crystal & space group & theory & optical reflectivity R at 633 nm [%] \\
\hline
LaCdSb2 & P4/nmm, tetragonal & ML-r2SCAN+rVV10 & 46.5 \\